Properties predicted by machine learning (not first-principles results).

## Pd₆Au₅S in Immm
ML-PBEsol with spin–orbit coupling results
electrical resistivity at 300 K: 19.5 μΩ·cm